Machine-learning estimates, not calculations

At the ML-estimated r2SCAN+rVV10 level, I4/mmm In(110) on R-3 Mo3Te4(10-11) shows a W_sep of 0.9 J/m2.